Surrogate-model predictions

ML-DFT-HSE06 run on polar orthorhombic HfO2 [Pca2_1, orthorhombic], I–As complex (IO–AsO) finished: pairing energy for neutral pair from neutral constituents (positive = bound) = 3.46 eV
ML-estimated DFT-HSE06 run on monoclinic ZrO2 [P2_1/c, monoclinic], Mg–Li complex (MgZr–LiZr) finished: pairing energy for neutral pair from neutral constituents (positive = bound) = 1.13 eV
surrogate DFT-HSE06 run on 4H-SiC, O–Cl complex (OSi–ClC) finished: pairing energy for Cl_C^+3 + O_Si^0 ⇌ (Cl_C-O_Si)^+3 (positive = bound) = 2.7 eV
ML-estimated DFT-HSE06 run on α-SnO [P4/nmm, tetragonal], N–Fe complex (NO–FeSn) finished: pairing energy for Fe_Sn^+1 + N_O^-1 + h⁺ ⇌ (Fe_Sn-N_O)^+1 (positive = bound) = 0.59 eV
ML-DFT-HSE06 run on bixbyite In2O3 [Ia-3, cubic], Cr–Li complex (Cr_i–Li_In) finished: pairing energy for Li_In^-1 + Cr_i^+3 ⇌ (Li_In-Cr_i)^+2 (positive = bound) = 3.28 eV
ML-predicted DFT-HSE06 run on bromellite (BeO), C–B complex (C_i–B_Be) finished: pairing energy for B_Be^+1 + C_i^+2 ⇌ (B_Be-C_i)^+3 (positive = bound) = -0.57 eV
ML-predicted DFT-HSE06 run on w-AlN, Ta–Ag complex (TaAl–AgAl) finished: pairing energy for neutral pair from neutral constituents (positive = bound) = 6.76 eV
ML-DFT-HSE06 run on monoclinic Ga2O3, Li–Li complex (Li_i–Li_i) finished: pairing energy for neutral pair from neutral constituents (positive = bound) = -0.19 eV
ML-estimated DFT-HSE06 run on diamond-cubic Ge [Fd-3m, cubic], Cr–Pt complex (Cr_i–Pt_Ge) finished: pairing energy for Pt_Ge^-2 + Cr_i^+1 ⇌ (Pt_Ge-Cr_i)^-1 (positive = bound) = 1.27 eV
ML-DFT-HSE06 run on zinc-blende GaAs [F-43m, cubic], Zr–Ge complex (ZrGa–GeGa) finished: pairing energy for Fermi energy at the valence band edge (positive = bound) = -0.27 eV
ML-estimated DFT-HSE06 run on diamond cubic Si, Na–Cl complex (Na_i–Cl_i) finished: pairing energy for Cl_i^0 + Na_i^+1 ⇌ (Cl_i-Na_i)^+1 (positive = bound) = 0.31 eV
ML-DFT-HSE06 run on B4 ZnO, Zn–Te complex (Zn_i–Te_O) finished: pairing energy for neutral pair from neutral constituents (positive = bound) = 0.39 eV
ML-DFT-HSE06 run on sapphire (Al2O3), Li–Sn complex (Li_i–Sn_Al) finished: pairing energy for Sn_Al^-1 + Li_i^+1 ⇌ (Sn_Al-Li_i)^0 (positive = bound) = 0.88 eV
ML-predicted DFT-HSE06 run on rutile GeO2 [P42/mnm], Na on Ge's site next to interstitial N finished: pairing energy for Fermi energy at the conduction band edge (positive = bound) = -0.67 eV
surrogate DFT-HSE06 run on hexagonal GaN, Y–Y complex (YGa–YGa) finished: pairing energy for Y_Ga^0 + Y_Ga^0 ⇌ (Y_Ga-Y_Ga)^0 (positive = bound) = -0.11 eV
ML-estimated DFT-HSE06 run on 2H-MoS2 [P6_3/mmc, hexagonal], Te–Ca complex (TeS–CaMo) finished: pairing energy for Ca_Mo^0 + Te_S^0 ⇌ (Ca_Mo-Te_S)^0 (positive = bound) = 0.65 eV
ML-estimated DFT-HSE06 run on A-La2O3, Ni–Si complex (Ni_i–Si_La) finished: pairing energy for Si_La^-1 + Ni_i^0 ⇌ (Si_La-Ni_i)^-1 (positive = bound) = 1.17 eV
estimated DFT-HSE06 run on zinc-blende InP, Na–Mn complex (Na_i–Mn_In) finished: pairing energy for Mn_In^-1 + Na_i^+1 ⇌ (Mn_In-Na_i)^0 (positive = bound) = 0.47 eV
ML-estimated DFT-HSE06 run on 2H-WS2 [P63/mmc], Se on S's site next to interstitial N finished: pairing energy for neutral pair from neutral constituents (positive = bound) = -0.05 eV
estimated DFT-HSE06 run on MgO [Fm-3m], Ge on Mg's site next to Re on Mg's site finished: pairing energy for Ge_Mg^+2 + Re_Mg^+1 ⇌ (Ge_Mg-Re_Mg)^+3 (positive = bound) = -0.64 eV
ML-DFT-HSE06 run on rutile SnO2 [P42/mnm], O on Sn's site next to Ta on Sn's site finished: pairing energy for O_Sn^-2 + Ta_Sn^+1 ⇌ (O_Sn-Ta_Sn)^-1 (positive = bound) = 1.64 eV
ML-predicted DFT-HSE06 run on zinc-blende ZnS, vacancy–Ti complex (VZn–TiZn) finished: pairing energy for neutral pair from neutral constituents (positive = bound) = 3.55 eV
surrogate DFT-HSE06 run on zinc-blende ZnTe, Sb–Cl complex (SbZn–ClTe) finished: pairing energy for Cl_Te^+1 + Sb_Zn^+1 ⇌ (Cl_Te-Sb_Zn)^+2 (positive = bound) = 0.18 eV
ML-predicted DFT-HSE06 run on β-Si3N4 [P6_3/m, hexagonal], Fe–Hf complex (Fe_i–Hf_Si) finished: pairing energy for Hf_Si^-2 + Fe_i^0 ⇌ (Hf_Si-Fe_i)^-2 (positive = bound) = 1.13 eV
surrogate DFT-HSE06 run on tetragonal SrTiO3, Fe–Ga complex (Fe_i–Ga_Ti) finished: pairing energy for Ga_Ti^-1 + Fe_i^+2 ⇌ (Ga_Ti-Fe_i)^+1 (positive = bound) = 0.31 eV
ML-DFT-HSE06 run on zircon-type HfSiO4, B–Al complex (BSi–AlSi) finished: pairing energy for Al_Si^-1 + B_Si^0 ⇌ (Al_Si-B_Si)^-1 (positive = bound) = 0.32 eV
surrogate DFT-HSE06 run on anatase (TiO2), Co–P complex (Co_i–P_Ti) finished: pairing energy for Fermi level at the host's own trapped hole's level (positive = bound) = 0.24 eV
estimated DFT-HSE06 run on h-BN, vacancy–Mo complex (VN–MoB) finished: pairing energy for Fermi energy at mid-gap (positive = bound) = 3.73 eV
ML-estimated DFT-HSE06 run on HfZrO4 [Pc, monoclinic], Fe–Ga complex (Fe_i–Ga_Hf), modeled as an ordered alloy finished: pairing energy for Ga_Hf^-1 + Fe_i^+2 ⇌ (Ga_Hf-Fe_i)^+1 (positive = bound) = 1.08 eV
estimated DFT-HSE06 run on cubic Sc2O3, Cu–Ti complex (Cu_i–Ti_Sc) finished: pairing energy for Ti_Sc^-1 + Cu_i^-1 ⇌ (Ti_Sc-Cu_i)^-2 (positive = bound) = 0.27 eV
surrogate DFT-HSE06 run on CuAu-I ordered InGaAs2 [P-4m2, tetragonal], H–Be complex (H_i–Be_i), modeled as an ordered alloy finished: pairing energy for neutral pair from neutral constituents (positive = bound) = 0.16 eV
ML-estimated DFT-HSE06 run on α-quartz SiO2 [P3_221, trigonal], Li–Zn complex (Li_i–Zn_Si) finished: pairing energy for Zn_Si^-2 + Li_i^+1 ⇌ (Zn_Si-Li_i)^-1 (positive = bound) = 2.82 eV